Surrogate-model predictions

P42/nmc ZrO2(001) on Pbcn BiVO4(010) by ML-predicted r²SCAN+rVV10 => work of separation 2.14 J/m²